Estimates, from a fitted model

For each compound: ML-estimated band gap E_g [eV]; ML-estimated volume per atom [Å³]; ML-estimated bulk modulus [GPa]; ML-estimated θ_D [K]; ML-estimated melting point T_m [K]
Ta2CaP2H4O13: 4.4, 11.70, 61, 410, 1100
SrMgSnS4: 2.6, 25.1, 39.6, 270, 1300
InSe0.96S0.04: 1.3, 28.5, 32.6, 170, 1100
Cl0.96F0.04: 3.4, 27.8, 6.3, 150, 180
Ag0.9Cu2.1PS4: 2.4, 18.60, 81, 290, 1100
PrK2F9 (P-62m): 3.7, 15.69, 24.2, 230, 590
Li1.92Rb0.08GeO3: 5.8, 11.08, 67, 530, 1400
TbPO3: 5.5, 13.17, 113, 400, 1600
Cd3SnSb2Se8: 1.3, 26.6, 35.0, 180, 940
BaLa1.98Bi0.02PtO5: 2.8, 15.67, 127, 310, 2200
InCuSe1.4S0.6: 1.1, 23.3, 59, 230, 1200
Sr0.11Eu0.89Mg2Bi2 (P-3m1): 0.30, 31.2, 34.3, 200, 1200
Mn3Mg3SO12: 2.3, 11.31, 103, 560, 1500
Cd2NaCu3S5: 1.2, 19.55, 59, 250, 1100
ZrNiP2O8 (P2/c): 4.6, 11.73, 104, 560, 1700
TlSbH6: 3.0, 15.11, 12.9, 170, 350
TlInTe1.938Se0.102 (I4/mcm): 0.78, 32.2, 20.5, 140, 1000
GaAs0.04P0.96: 2.2, 20.4, 85, 440, 1600
Li2BaLa2Si5O15: 7.1, 12.91, 89, 470, 1600
Mg2Al0.4Ga1.6S5 (P-3m1): 3.6, 20.1, 51, 330, 1300
K3Hf2P5S18: 2.8, 25.2, 18.0, 210, 990
CrScS3 (Pnma): 0.9, 18.35, 72, 380, 1600
GaP0.37Sb0.63 (F-43m): 1.1, 25.1, 70, 320, 1100
Sb7Cl11O5: 3.5, 24.8, 17.2, 180, 500
Ta0.02Nb0.98AlO4: 4.6, 11.82, 178, 630, 1900
Eu0.8Sr0.2O (Fm-3m): 1.2, 17.07, 102, 350, 2300
TaYCa2O6: 4.7, 13.06, 150, 490, 2600
WNb2Ca4O12: 3.7, 12.46, 124, 470, 2000
Tm1.2Lu0.8O3: 5.5, 14.10, 153, 390, 2600
Cu3Bi6O10I (Pnma): 1.8, 17.50, 49.6, 210, 1100
Ga0.72In0.28P: 2.2, 21.6, 82, 390, 1400
CaZn3Se4: 2.8, 24.4, 53, 230, 1500